TaNb2B6 (P6/mmm), (10-12) surface
functional: ML-r²SCAN
work function: 4.40 eV

(100) C₄ScZr₄ surface (I4/m, No. 87)
functional: ML-r²SCAN
work function: 3.19 eV